Values estimated by a neural network for possibly hypothetical materials:

MnNaBO3 (P-6) / ML-r²SCAN+U and HSE06 / static dielectric constant: 7.3
GaPoCl (Pmn21) / ML-HSE06+D3 / predicted band gap: 2.22 eV
platinum (111) on Mg-terminated cubic perovskite-structured potassium magnesium fluoride (001) / ML-r²SCAN+rVV10 (remark: this method failed a lab check) / work of separation: 0.57 J/m²
PbZn2SeS2 (Cmc21) / ML-r²SCAN+rVV10 / shear modulus: 20.9 GPa
IrCoMn4Si2 (P-4m2) / ML-r²SCAN / bulk modulus: 160 GPa
bismuth (0001) on wurtzite-structured gallium nitride (11−20) / ML-r²SCAN+rVV10 (remark: this method failed a lab check) / work of separation: 0.55 J/m²
C9H19O5P (P-1), (100) face / ML-r²SCAN+rVV10 / ionization energy: 5.73 eV
Zr5Ge3 on ZnO(0001) / ML-r²SCAN / interface energy: -2.73 J/m²